{"compound": "In1 Li1 N1", "space_group": "P-6m2, no. 187", "method": "ML-HSE06", "predicted band gap [eV]": 1.0}
{"compound": "Ga1 Na3 O8 V2", "space_group": "P-3m1, no. 164", "system": "neutral missing O atom, O-rich growth conditions", "method": "ML-r2SCAN", "formation energy [eV]": 4.9}
{"compound": "Be2 O7 V2", "space_group": "P-1, no. 2", "method": "ML-HSE06", "predicted band gap [eV]": 3.6}
{"compound": "Mn2CoIr18W15", "space_group": "Pmm2", "method": "ML-r2SCAN", "shear modulus [GPa]": 181}